Rough figures, taken from calculations and perturbed at random

HfO2 in Pca21, Si_Hf substitutional defect and C substituting for O side by side by approximate HSE06 → position of the +2/+1 level above the VBM 3.44 eV